Estimates from a network trained on simulations (not calculations)

Formula  Functional  Remark  W_sep [J/m²]
Fe (110) on top of TaN-terminated Ta₂N (112̄1)  ML-r2SCAN+rVV10  this method failed a lab check  4.28
Pb(111) on LiTaO3(10−10) (lithium niobate structure)  ML-r2SCAN+rVV10  this method failed a lab check  0.35
Rh (001) on top of N-terminated tungsten carbide-structured TaN (101̄2)  ML-r2SCAN+rVV10  this method failed a lab check  3.14
Fe (110) on top of Pd-terminated PdCoO₂ (0001)  ML-r2SCAN+rVV10  this method failed a lab check  5.40
Rh (001) on top of AlN (112̄0)  ML-r2SCAN+rVV10  this method failed a lab check  2.72
Cd (0001) on top of HfSi (111)  ML-r2SCAN+rVV10  this method failed a lab check  1.54
CuPd(110) on ZrO2-ended BaZrO3(001) (cubic perovskite structure)  ML-r2SCAN+rVV10  this method failed a lab check  1.33
Cu (001) on top of GaPO₄ (011̄2)  ML-r2SCAN+rVV10  this method failed a lab check  0.95
Pd (111) on top of MgF₂ (101)  ML-r2SCAN+rVV10  this method failed a lab check  0.59
Ir (111) on top of NiSi (011)  ML-r2SCAN+rVV10  this method failed a lab check  4.06
Re (0001) on top of TaSi₂ (0001)  ML-r2SCAN+rVV10  this method failed a lab check  5.30
Ni (001) on top of PtSi (210)  ML-r2SCAN+rVV10  this method failed a lab check  3.56
TiN (001) on top of CaMoO₄ (001)  ML-r2SCAN+rVV10  this method failed a lab check  0.91
CuAu (101) on top of AlN (112̄0)  ML-r2SCAN+rVV10  this method failed a lab check  1.62
La(001) on V-ended V2AlC(0001) (211 MAX structure)  ML-r2SCAN+rVV10  this method failed a lab check  2.81
Cu(111) on MoC(10−11) (tungsten carbide structure)  ML-r2SCAN+rVV10  this method failed a lab check  3.23
Cr (110) on top of Co-terminated CoSi (111)  ML-r2SCAN+rVV10  this method failed a lab check  4.06
In(101) on TiSi-ended Ti5Si3(0001) (Mn5Si3 structure)  ML-r2SCAN+rVV10  this method failed a lab check  1.92
Co (0001) on top of C54-structured TiSi₂ (111)  ML-r2SCAN+rVV10  this method failed a lab check  3.62
Ir(001) on LaB6(111) (calcium hexaboride structure)  ML-r2SCAN+rVV10  this method failed a lab check  3.77
Nb (110) on top of Y₂Si₂O₇ (111)  ML-r2SCAN+rVV10  this method failed a lab check  1.56
Sn (100) on top of ZnF₂ (110)  ML-r2SCAN+rVV10  this method failed a lab check  0.47
Au(001) on BaSO4(100) (baryte structure)  ML-r2SCAN+rVV10  this method failed a lab check  0.44
La (001) on top of Ca-terminated CaZrO₃ (010)  ML-r2SCAN+rVV10  this method failed a lab check  1.35